Neural-network predictions for known or invented materials (not first-principles results).

[ML-r2SCAN] Sr2Zn3Ge2 [C2/m, No. 12] (remark: probably metallic, and in good metals electrons carry most of the heat): minimum lattice thermal conductivity = 0.607 W/(m K)